Machine-learning estimates (not first-principles results)

an ML model of the study of a defect (r²SCAN, against HSE06's band edges) run on ZnS (space group F-43m, no. 216), interstitial H (H_i) (remark: further charges may be stable) finished: defect's formation energy in mid-gap, under the growth that favours it = 2.16 eV
ML-r²SCAN run on NiPd3Au7 (space group Cm, no. 8) finished: predicted band gap = 0.00 eV
ML-r²SCAN+rVV10 with HSE06 band edges run on Al(110)/GaS monolayer (remark: this method failed a lab check) finished: electron barrier = 0.48 eV
ML-r²SCAN+rVV10 run on ordered Mg0.25Cd0.75Te (space group Amm2, no. 38) finished: mean electron mass = 0.134 electron masses
ML-r²SCAN+rVV10 run on cubic Na2S(111) deposited on hexagonal Pt2Ge(11-21) (remark: this method failed a lab check) finished: work of separation = 0.91 J/m²
ML-r²SCAN+rVV10 run on a-Ti0.61Y0.27La0.12O1.805 (remark: a learned potential made the glass) finished: formation energy = -3.57 eV/atom
ML-r²SCANh run on Ra3Ca3Ti2O10 (space group P-3c1) finished: static permittivity = 27.4
ML-r²SCAN+rVV10 run on amorphous Cr93La7 oxide (remark: a learned potential made the glass) finished: formation energy = -2.13 eV/atom
ML-r²SCAN+rVV10 with HSE06 band edges run on Pm-3m Sc3InN(111) on Pmc21 AlGaN2(010) [wurtzite (10-10)] (remark: this method failed a lab check) finished: electron barrier = 1.74 eV
ML-r²SCAN run on amorphous B14Co67Hf19 alloy (remark: a learned potential made the glass; the modulus is about 15% above a fully relaxed glass's) finished: Young's modulus = 157 GPa
ML-r²SCAN+rVV10 run on bilayer Fe3S4 (remark: this method failed a lab check) finished: work of separation = 0.381 J/m²
ML-r²SCAN run on a-Si0.87B0.13OxNy (N/(N+O) = 0.86) (remark: a learned potential made the glass) finished: static dielectric constant = 7.7